Machine-learning estimates for possibly hypothetical materials (not first-principles results)

With ML-r²SCAN, we obtain for Au2SmSi2 (space group I4/mmm, #139) a bulk modulus of 125 GPa.
Calculations on ordered LiYSc0.5Al0.5NbN4 (space group P-4, #81) with ML-PBE0 yield a cell volume per atom of 12 Å³/atom.
With ML-r²SCAN+rVV10, we obtain for Fe3SrO4Cl3 (space group I4mm, #107) a conduction-band effective mass along c of 36 m_e.
Calculations on ordered Cs0.6Na0.4I0.6Cl0.4 (space group I4/mmm, #139) with ML-HSE yield an estimated lowest direct bandgap including spin-orbit interaction of 4.6 eV.